crystal  symmetry  method  result
Ag2Cu6Se8Ta3Te4  P4mm  ML-r2SCAN+rVV10  intraband plasma frequency 1.52 eV
ScTiCu4ZnGa  P4/mmm  ML-r2SCAN  intraband plasma frequency 4.29 eV
Li-Co-Ni compound LiCoNi2  Fm-3m  ML-r2SCAN  intraband plasma frequency 6.43 eV
Bi3Rh6ScSi  P-6m2  ML-r2SCAN  intraband plasma frequency 2.96 eV
Ag15AlAu2Ba8In8  I4/mmm  ML-r2SCAN  intraband plasma frequency 3.01 eV
Zn-Al compound Zn2Al3  C2/m  ML-r2SCAN  intraband plasma frequency 9.88 eV
V2Pd6Si  Fmmm  ML-r2SCAN  intraband plasma frequency 2.71 eV
Ba5Sr5Ca12Th2  P42/mnm  ML-r2SCAN  intraband plasma frequency 1.19 eV
platinum sulfide (PtS)  R-3m  ML-r2SCAN+rVV10  intraband plasma frequency 6.05 eV
Ru-Al compound RuAl2  Cmcm  ML-r2SCAN  intraband plasma frequency 2.27 eV
Zr-Zn compound Zr5Zn4  I4/mmm  ML-r2SCAN, from the Fermi surface  mean plasma frequency 2.47 eV
Ta3CoN  Cmcm  ML-r2SCAN  ħω_p (r²SCAN) 2.76 eV
Sc-Pa compound Sc5Pa  P-1  ML-r2SCAN  intraband plasma frequency 2.01 eV
barium manganese americium oxide (BaMn2Am2O7)  P63mc  ML-r2SCAN+U  intraband plasma frequency 0.86 eV
Fe3OS2  Fm-3m  ML-r2SCAN  intraband plasma frequency 1.31 eV
Rh-Pt compound Rh4Pt3  I4/mmm  ML-r2SCAN  intraband plasma frequency 7.57 eV